Rough figures, taken from calculations and perturbed at random

Calculations on the silicon-silicon pair (Si_{Ge}–Si_{Ge}) in diamond-cubic Ge with approximate HSE06 yield a binding energy of the complex for Si_{Ge} (q = 0) + Si_{Ge} (q = 0) -> (Si_{Ge}-Si_{Ge}) (q = 0) (> 0 is attractive) of -0.21 eV.
With approximate HSE06, we obtain for F on C's site next to Mg on Si's site in 4H-SiC [P63mc] a binding energy of the complex for F_{C} (q = +1) + Mg_{Si} (q = -2) -> (F_{C}-Mg_{Si}) (q = -1) (> 0 is attractive) of 2.69 eV.
Calculations on the sulfur-phosphorus pair (S_{C}–P_{C}) in diamond (C) with approximate HSE06 yield a binding energy of the complex for P_{C} (q = +1) + S_{C} (q = 0) -> (P_{C}-S_{C}) (q = +1) (> 0 is attractive) of -0.22 eV.
Calculations on Si on As's site next to a vacancy of B in cubic BAs [F-43m] with approximate HSE06 yield a binding energy of the complex for Si_{As} (q = -1) + V_{B} (q = 0) + h⁺ -> (Si_{As}-V_{B}) (q = 0) (> 0 is attractive) of 0.61 eV.
Calculations on the silicon-indium pair (Si_{Zn}–In_{Zn}) in wurtzite ZnO [P63mc] with approximate HSE06 yield a binding energy of the complex for EF at the CBM (> 0 is attractive) of -0.86 eV.
Calculations on Ga on Sn's site next to a vacancy of Sn in alpha-SnO [P4/nmm] with approximate HSE06 yield a binding energy of the complex for neutral pair from neutral constituents (> 0 is attractive) of 1.05 eV.
Calculations on the tin-hafnium pair (Sn_{Si}–Hf_{Si}) in low quartz (SiO2) with approximate HSE06 yield a binding energy of the complex for Hf_{Si} (q = 0) + Sn_{Si} (q = 0) + h⁺ -> (Hf_{Si}-Sn_{Si}) (q = +1) (> 0 is attractive) of -0.02 eV.
With approximate HSE06, we obtain for C on O's site next to Zr on Ga's site in β-Ga2O3 [C2/m] a binding energy of the complex for C_{O} (q = -2) + Zr_{Ga} (q = +1) -> (C_{O}-Zr_{Ga}) (q = -1) (> 0 is attractive) of 0.67 eV.
With approximate HSE06, we obtain for the vacancy-vacancy pair (V_{Cd}–V_{Cd}) in sphalerite-type CdTe (remark: v_Cd–v_Cd(0) can rearrange into a lower defect; the host may rearrange around v_Cd–v_Cd(0); v_Cd–v_Cd can rearrange into a lower defect) a binding energy of the complex for V_{Cd} (q = 0) + V_{Cd} (q = 0) -> (V_{Cd}-V_{Cd}) (q = 0) (> 0 is attractive) of 1.23 eV.
With approximate HSE06, we obtain for the vacancy-carbon pair (V_{Al}–C_{As}) in zincblende AlAs [F-43m] (remark: C_As–v_Al can rearrange into a lower defect; v_Al can rearrange into a lower defect) a binding energy of the complex for C_{As} (q = -1) + V_{Al} (q = -2) -> (C_{As}-V_{Al}) (q = -3) (> 0 is attractive) of -0.47 eV.
With approximate HSE06, we obtain for the fluorine-titanium pair (F_{i}–Ti_{Hf}) in monoclinic HfO2 [P21/c] (remark: Ti_Hf–F_i can rearrange into a lower defect; F_i can rearrange into a lower defect) a binding energy of the complex for Ti_{Hf} (q = 0) + F_{i} (q = -1) -> (Ti_{Hf}-F_{i}) (q = -1) (> 0 is attractive) of 0.01 eV.
Calculations on the lanthanum-carbon pair (La_{Zr}–C_{O}) in monoclinic ordered Hf0.5Zr0.5O2 [Pc] (compositionally ordered alloy) with approximate HSE06 (remark: the host may rearrange around C_O–La_Zr(+5); C_O–La_Zr(+5) may not be converged; the host may rearrange around C_O(+6); C_O(+6) may not be converged) yield a binding energy of the complex for C_{O} (q = +6) + La_{Zr} (q = -1) -> (C_{O}-La_{Zr}) (q = +5) (> 0 is attractive) of 1.69 eV.
Calculations on the magnesium-carbon pair (Mg_{Si}–C_{Si}) in beta-Si3N4 [P63/m] with approximate HSE06 yield a binding energy of the complex for C_{Si} (q = 0) + Mg_{Si} (q = 0) -> (C_{Si}-Mg_{Si}) (q = 0) (> 0 is attractive) of 2.77 eV.
Calculations on the nickel-germanium pair (Ni_{i}–Ge_{Si}) in Si-I with approximate HSE06 (remark: Ge_Si–Ni_i(0) is lower with its parts further apart) yield a binding energy of the complex for EF at the CBM (> 0 is attractive) of 0 eV.
With approximate HSE06, we obtain for the vacancy-hafnium pair (V_{Al}–Hf_{Al}) in α-Al2O3 [R-3c] (remark: v_Al can rearrange into a lower defect) a binding energy of the complex for neutral pair from neutral constituents (> 0 is attractive) of 6.51 eV.
With approximate HSE06, we obtain for the oxygen-boron pair (O_{i}–B_{Ge}) in zincblende Si0.5Ge0.5 (compositionally ordered alloy) a binding energy of the complex for EF at midgap (> 0 is attractive) of 0.36 eV.
Calculations on Mg on Zn's site next to interstitial O in InGaZnO4 [P2/m] (an ordered alloy) with approximate HSE06 yield a binding energy of the complex for Mg_{Zn} (q = 0) + O_{i} (q = 0) -> (Mg_{Zn}-O_{i}) (q = 0) (> 0 is attractive) of -0.47 eV.
With approximate HSE06, we obtain for the hydrogen-aluminum pair (H_{i}–Al_{Y}) in C-type Y2O3 a binding energy of the complex for neutral pair from neutral constituents (> 0 is attractive) of 0 eV.
Calculations on Ga on In's site next to Hf on In's site in bixbyite In2O3 [Ia-3] with approximate HSE06 yield a binding energy of the complex for neutral pair from neutral constituents (> 0 is attractive) of -0.25 eV.
Calculations on Sc on Zr's site next to interstitial H in monoclinic ZrO2 [P21/c] with approximate HSE06 yield a binding energy of the complex for neutral pair from neutral constituents (> 0 is attractive) of 4.94 eV.
With approximate HSE06, we obtain for Zr on Sc's site next to interstitial H in cubic Sc2O3 [Ia-3] a binding energy of the complex for EF at the CBM (> 0 is attractive) of -0.25 eV.
With approximate HSE06, we obtain for the manganese-calcium pair (Mn_{Ga}–Ca_{Ga}) in α-GaN a binding energy of the complex for Ca_{Ga} (q = -1) + Mn_{Ga} (q = -1) -> (Ca_{Ga}-Mn_{Ga}) (q = -2) (> 0 is attractive) of -0.35 eV.
With approximate HSE06, we obtain for the hafnium-fluorine pair (Hf_{La}–F_{O}) in A-type La2O3 (remark: a level of F_O(0) may be missing) a binding energy of the complex for F_{O} (q = 0) + Hf_{La} (q = -1) -> (F_{O}-Hf_{La}) (q = -1) (> 0 is attractive) of 0.64 eV.
With approximate HSE06, we obtain for the vacancy-tellurium pair (V_{P}–Te_{P}) in cubic GaP (remark: Te_P–v_P can rearrange into a lower defect; v_P can rearrange into a lower defect) a binding energy of the complex for neutral pair from neutral constituents (> 0 is attractive) of 2.11 eV.
With approximate HSE06, we obtain for the lithium-calcium pair (Li_{Al}–Ca_{Al}) in wurtzite AlN a binding energy of the complex for Ca_{Al} (q = -1) + Li_{Al} (q = -1) -> (Ca_{Al}-Li_{Al}) (q = -2) (> 0 is attractive) of -0.14 eV.
With approximate HSE06, we obtain for the vacancy-zinc pair (V_{Ga}–Zn_{Ga}) in zincblende GaAs (remark: Zn_Ga–v_Ga(0) can rearrange into a lower defect; the host may rearrange around Zn_Ga–v_Ga(0); Zn_Ga–v_Ga can rearrange into a lower defect; v_Ga can rearrange into a lower defect) a binding energy of the complex for neutral pair from neutral constituents (> 0 is attractive) of 0.23 eV.
With approximate HSE06, we obtain for the magnesium-carbon pair (Mg_{B}–C_{N}) in h-BN a binding energy of the complex for EF at the VBM (> 0 is attractive) of 1.2 eV.
Calculations on the carbon-carbon pair (C_{N}–C_{N}) in sinoite (Si2N2O) with approximate HSE06 yield a binding energy of the complex for C_{N} (q = -1) + C_{N} (q = -1) -> (C_{N}-C_{N}) (q = -2) (> 0 is attractive) of -0.81 eV.
With approximate HSE06, we obtain for Ga on Sn's site next to Ta on Sn's site in rutile SnO2 [P42/mnm] a binding energy of the complex for Ga_{Sn} (q = 0) + Ta_{Sn} (q = +1) -> (Ga_{Sn}-Ta_{Sn}) (q = +1) (> 0 is attractive) of 0.18 eV.
With approximate HSE06, we obtain for the vacancy-lanthanum pair (V_{F}–La_{Ca}) in cubic CaF2 (remark: the host may rearrange around La_Ca(-2); some electrons of La_Ca(-2) may be the host's own; a lower state of La_Ca(-2) may be missing) a binding energy of the complex for EF at the CBM (> 0 is attractive) of -0.24 eV.
Calculations on the tellurium-carbon pair (Te_{As}–C_{As}) in CuAu-I ordered In0.5Ga0.5As [P-4m2] (compositionally ordered alloy) with approximate HSE06 yield a binding energy of the complex for neutral pair from neutral constituents (> 0 is attractive) of 0.9 eV.
With approximate HSE06, we obtain for the vacancy-lithium pair (V_{Be}–Li_{Be}) in wurtzite BeO (remark: Li_Be–v_Be can rearrange into a lower defect) a binding energy of the complex for Li_{Be} (q = -1) + V_{Be} (q = +1) -> (Li_{Be}-V_{Be}) (q = 0) (> 0 is attractive) of 0.65 eV.